Approximate values from a learned model for real and hypothetical materials

ML-r²SCAN run on C16H10O6 (I4cm) finished: electronic part of the relative permittivity at the r²SCAN level = 2.99
ML-HSE06, on the structure from r²SCAN+U+rVV10 run on CH2CoO3 (R-3, No. 148) finished: high-frequency dielectric constant = 2.54